Machine-learning estimates, not calculations

With ML-predicted r2SCAN+rVV10, we obtain for Fm-3m Rh(111) on Pnma Rb2ZnCl4(001) (remark: this method failed a lab check: work of separation) a work per unit area to separate the interface into two free surfaces of 0.49 J m-2. Calculations on cubic ErSb (100) covered by hexagonal WC (10-10) with ML-predicted r2SCAN+rVV10 yield a work per unit area to separate the interface into two free surfaces of 2.07 J m-2. With ML-predicted r2SCAN+rVV10, we obtain for hexagonal SrPd5 (10-10) covered by cubic CoSi (100) a work per unit area to separate the interface into two free surfaces of 3.53 J m-2. Calculations on HfO2 (011) (Pbca) covered by tetragonal CuAlS2 (101) with ML-predicted r2SCAN+rVV10 yield a work per unit area to separate the interface into two free surfaces of 1.83 J m-2. With ML-predicted r2SCAN+rVV10, we obtain for hexagonal HfB2 (0001) covered by C40 NbGe2 (0001) a work per unit area to separate the interface into two free surfaces of 4.7 J m-2. Calculations on cubic BeSe (110) covered by orthorhombic Bi2SiO5 (100) with ML-predicted r2SCAN+rVV10 yield a work per unit area to separate the interface into two free surfaces of 1.3 J m-2. With ML-predicted r2SCAN+rVV10, we obtain for orthorhombic KCuO2 (010) covered by hexagonal MoN (10-10) (remark: this method failed a lab check: work of separation) a work per unit area to separate the interface into two free surfaces of 0.38 J m-2. With ML-predicted r2SCAN+rVV10, we obtain for rhombohedral PdCoO2 (01-12) covered by L21 Co2MnAl (110) a work per unit area to separate the interface into two free surfaces of 2.98 J m-2. Calculations on TiO2 (101) (I4_1/amd) covered by orthorhombic LaRh (111) with ML-predicted r2SCAN+rVV10 (remark: this method failed a lab check: work of separation) yield a work per unit area to separate the interface into two free surfaces of 1.57 J m-2. Calculations on hexagonal K3Sb (0001) covered by hexagonal LiPd (0001) with ML-predicted r2SCAN+rVV10 (remark: this method failed a lab check: work of separation) yield a work per unit area to separate the interface into two free surfaces of 0.84 J m-2. With ML-predicted r2SCAN+rVV10, we obtain for rhombohedral RbNdSe2 (0001) covered by zinc-blende ZnTe (110) a work per unit area to separate the interface into two free surfaces of 0.19 J m-2. Calculations on trigonal Sm2O2S (01-11) covered by α-Ga (001) with ML-predicted r2SCAN+rVV10 (remark: this method failed a lab check: work of separation) yield a work per unit area to separate the interface into two free surfaces of 0.71 J m-2.